1. Na2ScPaTe4 (P2/m): ML-HSE06 hybrid DFT estimated bandgap 0.00 eV
2. Zr15TiO32 (#1): ML-r2SCAN meta-GGA ion-clamped dielectric constant (r²SCAN) 5.00